Machine-learning estimates for known or invented materials:

When MnYAcS2Br4 (P-3m1) is calculated with ML-r2SCAN meta-GGA, the largest magnetic moment from the spin density integrated over an atomic sphere is 4.45 μB.
When MnAg3Ir3Pd3 (Pmmn) is calculated with ML-r2SCAN meta-GGA, the largest magnetic moment from the spin density integrated over an atomic sphere is 3.99 μB.
When MgNiTe2O6 (C2/m) is calculated with ML-r²SCAN+U, the largest magnetic moment from the spin density integrated over an atomic sphere is 1.74 μB.
We ran ML-r2SCAN meta-GGA on Zn5Fe6Ti (P2/m) and found that its largest magnetic moment from the spin density integrated over an atomic sphere is 2.76 μB.